| crystal | space group | system | method | remark | result |
|---|---|---|---|---|---|
| TaAlSbCO8 | P-1 | - | ML-r²SCAN | without LO-TO splitting | top zone-centre optical mode 1411 cm-1 |
| In0.4375Al0.5625As0.8125P0.1875/In0.0625Al0.625Ga0.3125As0.4375Sb0.5625 heterojunction on In0.125Al0.875Sb(001) | - | - | ML-HSE06+SOC | this method failed a lab check | valence band offset ΔE_v (positive if lower in In0.0625Al0.625Ga0.3125As0.4375Sb0.5625) -0.31 eV |
| Ag2(H6TeP6)(NP3)2·2H2O | P21/c | - | ML-r²SCAN | - | shear modulus G 6.4 GPa |
| HfNbZn2 | I4/mmm | (100) surface | ML-r²SCAN | - | electron work function 4.13 eV |
| Ca2CdSeO6 | P21/c | - | ML-r²SCAN | - | shear modulus G 62 GPa |
| FeRh3O6 | R3 | (11-20) surface | ML-r2SCAN+U+rVV10 | - | γ_surf 2.15 J m-2 |
| YCuSe2 | Pnma | (101) surface | ML-r²SCAN | - | ionization potential 5.03 eV |
| Gd3Ni2Rh4 | P6/mmm | - | ML-r²SCAN | - | plasma frequency ω_p 3.33 eV |
| melt-quenched amorphous 46.4Al2O3-35.5La2O3-18.2PbO (mol%) | - | - | ML-r2SCAN+rVV10 | a learned potential made the glass | ΔE_f -3.29 eV per atom |
| Gd6CrSi2S14 | P1 | Si vacancy (V_Si) | ML-r2SCAN+rVV10 with HSE06 band edges | further charges may be stable | E(+/0) - E_VBM 0.43 eV |
| InP1−xSbx (x = 0.4375)/AlSb heterojunction on AlSb(001) | - | - | ML-HSE06+SOC | this method failed a lab check | valence band offset ΔE_v (positive if lower in AlSb) 0.05 eV |
| Ba8Pt3S | R-3m | - | ML-HSE | - | predicted energy gap 0.00 eV |
| melt-quenched amorphous As18S82 | - | - | ML-HSE | a learned potential made the glass | predicted electronic gap not counting tail states 2.96 eV |
| In(101) in contact with Pt2Si(100) | - | - | ML-r2SCAN+rVV10 | this method failed a lab check | interfacial work of separation 2.18 J m-2 |
| MgZn3Te4 | P-43m | Te self-interstitial (Te_i) | ML-r2SCAN with HSE06 band edges | further charges may be stable | E(0/-) - E_VBM 1.93 eV |
| a-W77Mo23 | - | - | ML-r²SCAN | a learned potential made the glass; the modulus is about 15% above a fully relaxed glass's | Young's modulus 219 GPa |
| Gd2MoO5(20-1) slab | C2/c | from the bulk band edges | ML-HSE | - | ionization potential 4.83 eV |
| TiO2(112) (I41/amd) deposited on CdTe(100) | - | - | ML-r2SCAN+rVV10 with HSE06 band edges | - | valence band offset ΔE_v (positive if lower in CdTe) -3.23 eV |
| melt-quenched amorphous Ge27Te54Se19 | - | - | ML-r2SCAN+rVV10 | a learned potential made the glass | ΔE_f -0.01 eV per atom |
| In0.8125Ga0.1875As/AlAs0.0625Sb0.9375 on InP(001) | - | - | ML-HSE06+SOC | this method failed a lab check | valence band offset ΔE_v (positive if lower in AlAs0.0625Sb0.9375) -0.33 eV |
| InPSe2S2 | C2/m | temperature: 300 K | ML-r²SCAN | - | κ_L (isotopically pure) 2.11 W m-1 K-1 |
| Ho2Ga3Si(21-31) slab | P6/mmm | - | ML-r²SCAN | - | electron work function 4.07 eV |
| Tl2CrCl3F | Cmmm | - | ML-HSE | - | predicted energy gap 1.93 eV |
| Pd2Sn | Cmcm | Pd_Sn + Sn_Pd antisite pair, charge: 0 | ML-r²SCAN | - | swap energy ΔE_swap for two nearby atoms 1.69 eV |
| CaHBr(001) deposited on SnO2(100) | - | - | ML-r2SCAN+rVV10 with HSE06 band edges | - | valence band offset ΔE_v (positive if lower in SnO2) 1.76 eV |
| NaScMo2O8 | P-3m1 | Mg replacing Sc (Mg_Sc) | ML-r2SCAN with HSE06 band edges | further charges may be stable | E(0/-) - E_VBM 1.25 eV |
| RhGeS3 | R-3 | S vacancy (V_S) | ML-r2SCAN+rVV10 with HSE06 band edges | further charges may be stable | E(0/-) - E_VBM 1.13 eV |
| Sr3Tm2Sb2PbO12 | C2/m | - | ML-r²SCAN | - | enthalpy of formation -2.75 eV per atom |
| CaAu2SnS4(011) slab | C2221 | - | ML-r²SCAN | - | ionization potential 6.16 eV |
| CoF2(100) deposited on Ge(111) | - | - | ML-r2SCAN+rVV10 with HSE06 band edges | - | valence band offset ΔE_v (positive if lower in Ge) -2.80 eV |
| K3VO3S | P21/m | Sm replacing K (Sm_K), optimal growth conditions for forming the defect | ML-r2SCAN with HSE06 band edges | further charges may be stable | formation energy (E_F = E_g/2) 0.55 eV |
| CoSb3(110) deposited on InGaP2(112) [zincblende (110)] | - | - | ML-r2SCAN+rVV10 with HSE06 band edges | - | valence band offset ΔE_v (positive if lower in InGaP2) 0.66 eV |